Estimated by a model fitted to DFT

Compound  Space group  Case  Functional  E_B (neutral) [eV]
zinc-blende SiGe  F-43m  Sn_Ge-V_Ge complex, an ordered alloy  ML-estimated HSE06  0.46